Approximate values from a learned model

In in Pt at 900 K by ML-DFT-r2SCAN → free energy of segregation to grain boundaries -0.15 eV